compound & space group & system & theory & remark & result \\
\hline
Ba2SrO4 & I4/mmm & - & ML-DFT-r2SCAN & - & formation energy -2.48 eV/atom \\
nickel germanide (011) with a copper(001) overlayer & - & - & ML-r²SCAN+rVV10 & this method failed a lab check & work of separation 2.58 J/m² \\
Zr3GaC2 & P63/mmc & (20-23) surface & ML-DFT-PBEsol & - & surface energy 2.20 J/m2 \\
trigonal beryllium fluoride (10-10)/ε-ZnO2H2(101) interface, fit 2 & - & - & ML-r²SCAN+rVV10 with HSE06 band edges & - & valence offset (film less substrate) -3.07 eV \\
O5Ra2W & Pnma, orthorhombic & (001) surface & ML-DFT-r2SCAN & - & ionization potential 3.77 eV \\
NiSi64 & R-3m, rhombohedral & hydrogen interstitial defect (H_i) & an ML model of the study of a defect (r²SCAN, against HSE06's band edges) & further charges may be stable & defect's formation energy in mid-gap, under the growth that favours it 1.71 eV \\
pyrite-type copper disulfide (100) on zircon-type NbBO4(100) & - & - & ML-r²SCAN+rVV10 with HSE06 band edges & this method failed a lab check & electron barrier 1.09 eV \\
strontium stannate/lanthanum scandate heterostructure grown on SrTiO3(001) & - & - & an ML model of a dielectric-dependent hybrid + spin-orbit coupling & this method failed a lab check & electron barrier from the first layer into the second 2.37 eV \\